dibarium trisilicate (Ba2Si3O8) (No. 14), point defect N_Si / ML-HSE (remark: further charges may be stable) / (1-/0) level relative to the valence band maximum 3.1 eV
Pd(111) on MgTiO3(0001) (ilmenite structure) / ML-r2SCAN+rVV10 with HSE06 band edges / n-type barrier height 2.8 eV
melt-quenched amorphous HfO2–SiO2–Al2O3 (43.2 mol% HfO2, 43.2 mol% SiO2, 13.6 mol% Al2O3) / ML-r²SCAN (remark: a learned potential made the glass) / static dielectric constant ε0 9
sodium calcium orthophosphate (NaCaPO4) (No. 2), (011) surface, from the bulk band edges / ML-HSE / VBM depth below vacuum 6.4 eV
GeO5Sn3 (No. 4), point defect Bi_Sn / an ML model of the study of a defect (r2SCAN, against HSE06's band edges, with one trapped carrier's self-interaction removed) (remark: further charges may be stable) / ΔHf of the defect at EF = E_VBM + Eg/2 in its most favorable growth limit 0.7 eV
melt-quenched amorphous Ti0.52B0.3Ba0.18O0.59N0.72 / ML-r2SCAN+rVV10 (remark: a learned potential made the glass) / tensile modulus 91 GPa
melt-quenched amorphous SiO2–Al2O3–TiO2 (79.5 mol% SiO2, 13.6 mol% Al2O3, 6.8 mol% TiO2) / ML-r²SCAN (remark: a learned potential made the glass) / E_form -3.0 eV atom⁻¹
Sr4SnH17C14N7 (No. 143) / ML-r²SCAN / r2SCAN-calculated ε_inf 3.0
As5V2YZr4 (No. 71) / ML-r²SCAN (remark: without LO-TO splitting) / ω_max(Γ) 293 cm^-1
TbTiTaN4 (P21/c), (010) surface / ML-r²SCAN / surface energy 1.5 J/m2
Li5Mo (No. 139), (001) surface / ML-r²SCAN / r²SCAN adsorption energy of H -0.6 eV
film of Fm-3m ZrO2 (111) on Fm-3m ZrO2 (111), coincidence cell 2 / ML-r2SCAN+rVV10 with HSE06 band edges / valence band offset of the film with respect to the substrate 0.0 eV
Co2NbSn (No. 139), (001) surface / ML-RPBE / E_ads(N) from RPBE -0.9 eV
Ba2Sc2O5 (P4/mmm) / ML-r²SCAN / mean linear CTE at room temperature 12 ppm/°C
Ni2As (P4/nmm) / ML-r2SCAN+rVV10 / ΔEf -0.2 eV atom⁻¹
interface of ZnTe with Ga0.625In0.375As grown on In0.625Al0.375P(110) / ML-HSE06+SOC (remark: this method failed a lab check) / conduction band offset of the second layer with respect to the first layer -0.9 eV
melt-quenched amorphous P5Te63Se32 (at.%) / ML-r2SCAN with HSE06's shift (remark: a learned potential made the glass; this method failed a lab check) / predicted Tauc bandgap Eg 0.6 eV
P-4m2 AlGaAs2(112) [zincblende (110)] on Pm-3m TlBr(110) / ML-r2SCAN+rVV10 with HSE06 band edges / valence band offset of the film with respect to the substrate 1.6 eV
film of NbC on β-Ga2O3 (010) / ML-r²SCAN / interfacial energy 1.2 J/m2
CTa4Zn (No. 125), (112) surface / ML-r²SCAN / surface energy 2.8 J/m2
Ge2SrTe8Tl9 (No. 129) / ML-r²SCAN / bulk modulus B0 26 GPa
C10H9ClN2O6 (No. 2), (010) surface / ML-r²SCAN / r²SCAN adsorption energy of S 0.6 eV
O2SeSr2Zn (No. 160), (11-20) surface, from the bulk band edges / ML-HSE / VBM depth below vacuum 4.7 eV
Li4MgO6Te (No. 5) / ML-r²SCAN / average electron effective mass 0.6 m_e
amorphous Ge19Sn8Se73 / ML-r2SCAN with HSE06's shift (remark: a learned potential made the glass; this method failed a lab check) / predicted Tauc bandgap Eg 1.5 eV
S4Sc2Zn (No. 63) / ML-r²SCAN / average electron effective mass 0.7 m_e
Mg3Te4Zn (No. 31), temperature: 300 / ML-r²SCAN / isotopically pure average lattice thermal conductivity at room temperature (r2SCAN, BTE) 10 W/(m·K)
AlAs0.9375P0.0625/Zn0.875Cd0.125Se on Al0.5625Ga0.4375As(001) / ML-HSE06+SOC (remark: this method failed a lab check) / conduction band offset of the second layer with respect to the first layer -0.3 eV
interface of CdTe0.25S0.75 with In0.25Ga0.75As0.1875Sb0.8125 grown on InP(001) / ML-HSE06+SOC (remark: this method failed a lab check) / conduction band offset of the second layer with respect to the first layer 0.5 eV
GaNi3 (No. 139) / ML-r²SCAN (remark: without LO-TO splitting) / ω_max(Γ) 281 cm^-1
InAl7As8 (F-43m), Sn on In's site / ML-r2SCAN with HSE06 band edges (remark: further charges may be stable) / (0/1+) level relative to the valence band maximum 2.0 eV
GaAs0.6875Sb0.3125/GaAs0.8125P0.1875 on GaAs(001) / ML-HSE06+SOC (remark: this method failed a lab check) / valence band offset of the first layer with respect to the second layer 0.5 eV